| Crystal | Functional | Remark | CBO (Ga0.6Sc0.4O1.5 − InGaAs2) [eV] |
|---|---|---|---|
| amorphous Ga0.6Sc0.4O1.5 in contact with InGaAs2 | ML-r²SCAN with hybrid band edges | a learned potential made the glass; this method failed a lab check | 1.7 |